formula; space group; theory; maximum clamped-film piezoelectric constant e_31,f [C/m2]
RbMgVO4; P21; ML-DFT-r2SCAN; 0.289
Na3Ge3W2N3O7; #29; ML-DFT-r2SCAN; 0.276
Nb2K5Ge5As3Se2O3; #29; ML-DFT-r2SCAN; 0.132
lanthanum molybdenum selenide La10Mo3Se24; #5; ML-DFT-r2SCAN; 0.38